Estimates, from a fitted model

ML-estimated fundamental band gap [electronvolts]
Cu0.9Al1.1Se1.9, 2.7
Bi1 In1 Se9 Y4, 1.3
Cd8Sc5O15H, 3.6
Cs0.15K2.85CO3F, 6.1
Tl2In0.8Nd0.2GaSe4, 1.7
ordered Rb0.5Na1.5Se [C2/m, monoclinic], 2.6
Mg0.01Cr0.99I2, 2.5
Hf0.33Ti0.67Se2, 0.18